Approximate values: calculated results with some random noise added.

Within approximate HSE06, the binding energy of the complex (neutral defects, energy released on pairing) for the Te-O pair (TeAs–OAs) in GaAs (remark: the host may rearrange around O_As–Te_As(0)) comes to about 1.17 eV.
Within approximate r²SCAN, the energy of segregation to the interface from within In₀.₅Ga₀.₅As for Zn in place of Al, Ga or In at the interface of In0.5Al0.5As on In0.5Ga0.5As(001) (0.72×10¹⁴ per cm²) comes to 0.1 eV.
In this work, the binding energy of the complex (neutral defects, energy released on pairing) for the vacancy-N pair (VTe–NTe) in ZnTe (remark: N_Te–v_Te can rearrange into a lower defect; v_Te can rearrange into a lower defect) at the approximate HSE06 level is 0.9 eV.
The approximate r²SCAN metastable E(+/0) - E_VBM for the H-N pair (Hᵢ–N_{O}) in cubic Sc₂O₃ is about -0.12 eV.
Evaluating the shift of the VBO and CBO (Al₀.₂₅Ga₀.₇₅As − GaAs) for In incorporated on Al or Ga sites at the Al₀.₂₅Ga₀.₇₅As/GaAs(001) heterojunction interface (1.56×10¹⁴ cm⁻²) with approximate HSE06 gives about -0.01 eV.
The entry for Fm-3m Pd(111) on P-3m1 CaZn2P2(0001) (remark: this method failed a lab check: work of separation) records the approximate r2SCAN+rVV10 interfacial work of separation as 3.14 J/m^2.
Modelling Geᵢ migration in rhombohedral AlLaO₃ (q=0) (remark: r2SCAN's barrier changed by -0.39 eV from the smaller supercell to the larger, so it may not be converged in the cell's size) with approximate HSE06, one finds that the 3D migration barrier is 1.72 eV.
For interstitial N in wurtzite GaN (P63mc), approximate HSE06 gives the E(0/−) - E_VBM as about 2.58 eV.
Approximate r2SCAN+rVV10 with HSE06 band edges | rhombohedral LaAlO₃(101̄4) on top of rhombohedral BiAlO₃(112̄0) | conduction band discontinuity ΔE_c (positive if higher in LaAlO₃) | about 1.3 eV
In the approximate r2SCAN+rVV10 with HSE06 band edges description of the MoTe₂/GaS vdW heterojunction (remark: this method failed a lab check: barrier for holes), the valence band discontinuity ΔE_v (positive if higher in GaS) is -1.73 eV.
Checked the approximate r²SCAN rigid work of separation for crystalline AuRe deposited on Al₂O₃, with 7 interfacial O atoms per nm² (remark: a learned potential made the glass) and got about 2.1 J/m^2.
Question: For the N-S pair (Nᵢ–S_{N}) in AlN (remark: the host may rearrange around S_N–N_i(-2)), what is the binding energy of the complex (S_{N}⁺ + Nᵢ³⁻ -> (S_{N}-Nᵢ)²⁻, energy released on pairing) in approximate r²SCAN? Answer: 2.1 eV.
Note that the approximate r²SCAN shift of the VBO and CBO (InAs − GaSb) for Al_Ga at the InAs/GaSb(001) interface (0.66×10¹⁴ cm⁻²) is about 0.0 eV.
